# Estimates from a network trained on simulations for real and hypothetical materials (not calculations)

* GaAs1−xPx (x = 0.875)–AlAs1−xPx (x = 0.0625) heterointerface, coherently strained to (001)-oriented AlAs: ML-HSE06 + SOC (remark: this method failed a lab check) conduction-band offset (second layer minus the first layer) 0.03 eV
* InxGa1−xAs (x = 0.625)–InAs heterointerface, coherently strained to (001)-oriented InP: ML-HSE06 + SOC (remark: this method failed a lab check) conduction-band offset (second layer minus the first layer) -0.10 eV
* AlSb–In0.75Al0.25As0.4375Sb0.5625 heterointerface, coherently strained to (001)-oriented GaSb: ML-HSE06 + SOC (remark: this method failed a lab check) conduction-band offset (second layer minus the first layer) -0.78 eV
* Al0.6875Ga0.3125As0.1875P0.8125–Hg0.125Zn0.875S0.0625Se0.9375 heterointerface, coherently strained to (001)-oriented In0.125Ga0.875As: ML-HSE06 + SOC (remark: this method failed a lab check) conduction-band offset (second layer minus the first layer) -0.16 eV
* Zn0.125Mg0.875S0.5Se0.5–InxGa1−xAs (x = 0.0625) heterointerface, coherently strained to (110)-oriented GaAs: ML-HSE06 + SOC (remark: this method failed a lab check) conduction-band offset (second layer minus the first layer) -0.47 eV
* InP–AlxGa1−xAs (x = 0.75) heterointerface, coherently strained to (001)-oriented GaAs: ML-HSE06 + SOC (remark: this method failed a lab check) conduction-band offset (second layer minus the first layer) 0.43 eV
* In0.25Ga0.75As0.0625Sb0.9375–In0.5Al0.5As0.5Sb0.5 heterointerface, coherently strained to (110)-oriented AlAs0.375Sb0.625: ML-HSE06 + SOC (remark: this method failed a lab check) conduction-band offset (second layer minus the first layer) 0.13 eV
* CdTe–InAs0.125P0.3125Sb0.5625 heterointerface, coherently strained to (001)-oriented Al0.625Ga0.375Sb: ML-HSE06 + SOC (remark: this method failed a lab check) conduction-band offset (second layer minus the first layer) -0.64 eV
* CdSe1−xTex (x = 0.6875)–InP1−xSbx (x = 0.375) heterointerface, coherently strained to (001)-oriented InP: ML-HSE06 + SOC (remark: this method failed a lab check) conduction-band offset (second layer minus the first layer) -0.16 eV
* HgxMg1−xTe (x = 0.5)–ZnxCd1−xTe (x = 0.25) heterointerface, coherently strained to (001)-oriented CdTe: ML-HSE06 + SOC (remark: this method failed a lab check) conduction-band offset (second layer minus the first layer) 0.24 eV
* InxGa1−xN (x = 0.25)–InxAl1−xN (x = 0.3125) heterointerface, coherently strained to (10−10)-oriented Al0.1875Ga0.8125N: ML-HSE06 + SOC (remark: this method failed a lab check) conduction-band offset (second layer minus the first layer) 0.41 eV
* AlxGa1−xAs (x = 0.5)–Al0.4375Ga0.5625As0.1875Sb0.8125 heterointerface, coherently strained to (110)-oriented Ge: ML-HSE06 + SOC (remark: this method failed a lab check) conduction-band offset (second layer minus the first layer) -0.31 eV
* InAs1−xPx (x = 0.3125)–AlAs1−xSbx (x = 0.3125) heterointerface, coherently strained to (110)-oriented In0.375Al0.625Sb: ML-HSE06 + SOC (remark: this method failed a lab check) conduction-band offset (second layer minus the first layer) 0.85 eV
* In0.6875Ga0.3125As/In0.6875Al0.3125As on In0.8125Al0.1875P(001): ML-HSE06 + SOC (remark: this method failed a lab check) conduction-band offset (second layer minus the first layer) 0.37 eV
* InxGa1−xSb (x = 0.5)–AlAs1−xSbx (x = 0.75) heterointerface, coherently strained to (001)-oriented GaSb: ML-HSE06 + SOC (remark: this method failed a lab check) conduction-band offset (second layer minus the first layer) 0.39 eV
* InAs–ZnSe1−xTex (x = 0.375) heterointerface, coherently strained to (001)-oriented GaSb: ML-HSE06 + SOC (remark: this method failed a lab check) conduction-band offset (second layer minus the first layer) 0.95 eV